Estimated by a model fitted to DFT

When a nearest-neighbor pair of substitutional Sn on the Si sublattice and Ga at an O site in α-quartz SiO2 is calculated with ML-estimated HSE06, the binding energy for Ga_O(+1) + Sn_Si(0) → Ga_O–Sn_Si(+1) is 1.66 eV.

When a H atom at an interstitial site beside substitutional S on the O sublattice in cubic In2O3 is calculated with ML-predicted HSE06 (remark: shallow levels aren't counted), the transition level for +7/+5 relative to the VBM is 0.38 eV.

When diffusing Mo interstitials in the 0 charge state in Cu2O (space group Pn-3m) (cuprite) is calculated with estimated r2SCAN, the activation energy for migration is 0.81 eV.

When P substituting for Zr next to the Sc_Zr substitutional defect in monoclinic ZrO2 (space group P21/c) is calculated with ML-HSE06, the binding energy, neutral complex from neutral partners is 4.15 eV.

When one Mo atom in place of a host Sc atom in the first coordination shell of the Cd_Sc substitutional defect in bixbyite Sc2O3 is calculated with surrogate HSE06 (remark: shallow levels aren't counted), the 0/-1 ionization level above the VBM is 4.53 eV.

We ran ML-predicted HSE06 on a single Zn atom replacing Si in the first coordination shell of an interstitial O atom in zinc-blende SiGe (an ordered alloy) and found that its binding energy (Fermi level at mid-gap) is 0 eV.

We ran surrogate HSE06 on substitutional Fe on the Hf sublattice diffusing with a Hf vacancy with charge 0 in HfO2 (space group Pca21) (polar orthorhombic) and found that its activation energy for migration is 2.82 eV.

We ran ML-estimated HSE06 on a nearest-neighbor pair of a Cl interstitial and B replacing a C atom in 4H-SiC and found that its stabilization energy of the pair in B_C(0) + Cl_i(+1) → B_C–Cl_i(+1) is 1.51 eV.

When a complex of a N vacancy and interstitial Cu in hexagonal GaN is calculated with ML-HSE06 (remark: shallow levels aren't counted), the +2/+1 ionization level above the VBM is 2.26 eV.

When C on Ce's site next to interstitial Co in fluorite CeO2 is calculated with ML-predicted HSE06 (remark: shallow levels aren't counted), the transition level below conduction band (-2/-3) is 0.27 eV.

When the nearest-neighbour configuration of the S_Si substitutional defect and the Pd-on-Si substitution in silicon is calculated with ML-HSE06, the stabilization energy of the pair in Pd_Si(-1) + S_Si(+1) → Pd_Si–S_Si(0) is 1.72 eV.

We ran ML-estimated HSE06 on Ag on Sn's site next to As on O's site in rutile SnO2 and found that its fixed-charge binding energy for Ag_Sn(-2) + As_O(+3) → Ag_Sn–As_O(+1) is 4.61 eV.

When As on Ga's site next to Mo on Ga's site in zinc-blende GaAs is calculated with ML-predicted HSE06, the binding energy (positive if they attract) (As_Ga(0) + Mo_Ga(0) → As_Ga–Mo_Ga(0)) is 0.34 eV.

We ran ML-HSE06 on N on O's site next to interstitial Cu in rhombohedral LaAlO3 and found that its charge-conserving binding energy for N_O(+3) + Cu_i(+3) → N_O–Cu_i(+6) is -1.11 eV.

When the 1NN complex of Hf on the Al sublattice with one Fe atom in place of a host Al atom in α-Al2O3 is calculated with surrogate HSE06, the energy released by the reaction Fe_Al(-1) + Hf_Al(0) → Fe_Al–Hf_Al(-1) is 1.17 eV.

We ran surrogate HSE06 on mobile interstitial W [+2] in zinc-blende ZnSe and found that its migration barrier is 1.25 eV.

When the Se_P-N_i complex in 3C-GaP is calculated with estimated HSE06, the binding energy (attraction positive) for Se_P(+1) + N_i(-1) → Se_P–N_i(0) is 0.65 eV.

When aluminum replacing a gallium atom paired with a C_Sb substitution in zinc-blende GaSb is calculated with ML-predicted HSE06, the fixed-charge binding energy (q = -1) is 0.12 eV.

We ran estimated HSE06 on the nearest-neighbour configuration of interstitial F and the F_O substitutional defect in wurtzite ZnO and found that its binding energy of the pair in charge state 0 is 1.1 eV.

When Cl at an interstitial site immediately neighbouring Si substituting for S in 2H-WS2 (space group P63/mmc) is calculated with estimated HSE06, the binding energy (positive if they attract) (between neutral defects) is 1.74 eV.

When the nearest-neighbour configuration of the Si-on-Zr substitution and B occupying one Zr site in Hf0.5Zr0.5O2 in hafnia's polar orthorhombic form, with Hf and Zr in alternate (001) planes is calculated with ML-HSE06 (remark: shallow levels aren't counted), the transition level above valence band (+1/0) is 1.01 eV.

We ran estimated HSE06 on interstitial C next to interstitial Ni in monoclinic Ga2O3 and found that its fixed-charge binding energy (q = +1) is 0.52 eV.

When a complex of a S_O substitution and a V_N vacancy in orthorhombic Si2N2O is calculated with ML-predicted HSE06 (remark: shallow levels aren't counted), the ε(+3/+1) above the valence band maximum is 0.26 eV.

When Sn on Mo's site next to Zr on Mo's site in bulk 2H-MoS2 is calculated with ML-estimated HSE06, the fixed-charge binding energy for Sn_Mo(0) + Zr_Mo(-2) + h⁺ → Sn_Mo–Zr_Mo(-1) is 0.27 eV.

We ran ML-predicted HSE06 on the V_C-Ni_i pair in C (space group Fd-3m) (remark: shallow levels aren't counted) and found that its E(-1/-2) − E_VBM is 4.8 eV.

We ran surrogate HSE06 on magnesium replacing an aluminum atom next to a tungsten atom occupying an aluminum site in wurtzite AlN and found that its binding energy (attraction positive) for Mg_Al(-1) + W_Al(+3) → Mg_Al–W_Al(+2) is 1.47 eV.

When Ga on Ti's site next to interstitial Cr in anatase TiO2 is calculated with ML-estimated HSE06, the fixed-charge binding energy (q = 0) is 0.37 eV.

We ran estimated HSE06 on Al on Si's site next to W on Zr's site in zircon, ZrSiO4 and found that its binding energy of the 0 complex is 0.55 eV.

We ran ML-estimated HSE06 on Ga substituting for P beside a B_In substitution in zinc-blende InP (space group F-43m) and found that its binding energy, neutral complex from neutral partners is 0.68 eV.

When the first-neighbour pair formed by one As atom in place of a host O atom and the Ni_i defect in rutile GeO2 (space group P42/mnm) is calculated with ML-predicted HSE06, the binding energy (positive if they attract) (As_O(-1) + Ni_i(0) → As_O–Ni_i(-1)) is 0.71 eV.

We ran ML-HSE06 on Si at a site normally held by O next to Re on the Sr sublattice in tetragonal SrTiO3 (space group I4/mcm) and found that its binding energy associated with Re_Sr(+2) + Si_O(-1) → Re_Sr–Si_O(+1) is 1.41 eV.

When interstitial phosphorus diffusion in AlAs (space group F-43m) (zinc-blende, charge -1) is calculated with surrogate r2SCAN, the kinetic barrier to long-range diffusion is 0.9 eV.